Machine-learning estimates, not calculations

Within ML-predicted DFT-HSE06, Fe_i–Cl_i in beta-Ga2O3 in C2/m, monoclinic (remark: shallow levels aren't counted) is found to have a (2+/1+) CTL above the VBM of 2.23 eV.
N_i–Mg_Al in wurtzite AlN in P6_3mc, hexagonal was studied in surrogate DFT-HSE06, where its association energy (positive = bound) for (Mg_Al–N_i)^1+ from Mg_Al^0 + N_i^1+ equals 1.46 eV.